# Properties predicted by machine learning (not first-principles results)

We ran ML-r2SCAN+rVV10 on C$_{13}$H$_{12}$O$_{6}$ (space group P2$_{1}$, #4) and found that its estimated band gap E$_{g}$ is 3.37 eV.